Surrogate-model predictions

monoclinic HfO2 in P21/c, Li on Hf's site next to S on O's site by ML-estimated HSE => binding energy Eb for Li_Hf[-3] + S_O[0] -> (Li_Hf-S_O)[-3] (positive if bound) 1.13 eV